According to ML-r²SCAN+rVV10, 1L SnS$_{2}$/In(001) has an unrelaxed work of separation W$_{sep}$ of 0.86 J m⁻².
At the ML-r²SCAN+rVV10 level, 1L MoSe$_{2}$/W(110) shows an unrelaxed work of separation W$_{sep}$ of 1.52 J m⁻².
At the ML-r²SCAN+rVV10 level, 1L ZrNCl/Td-WTe$_{2}$ shows an unrelaxed work of separation W$_{sep}$ of 0.22 J m⁻².
According to ML-r²SCAN+rVV10, 1L arsenene/Au(111) has an unrelaxed work of separation W$_{sep}$ of 0.85 J m⁻².